Machine-learning estimates, not calculations

At the ML-HSE06 level, O on Si's site next to Te on Si's site in 3C-SiC (space group F-43m) shows an association energy for neutral defects (energy cost of separating the pair) of 1.52 eV.